Estimated by a model fitted to DFT

| formula | functional | remark | work of separation [J/m^2] |
|---|---|---|---|
| I4/mmm SrGa4(103) on Fm-3m Rh(111) | ML-r2SCAN+rVV10 | - | 3.15 |
| film of cubic Fe(100) on cubic TaN(100) | ML-r2SCAN+rVV10 | - | 3.03 |
| R-3m CaCN2(01-12) on P-62m NaO(10-10) | ML-r2SCAN+rVV10 | - | 0.77 |
| film of bcc Na(100) on chalcopyrite CuAlTe2(001) | ML-r2SCAN+rVV10 | this method failed a lab check: work of separation | 1.26 |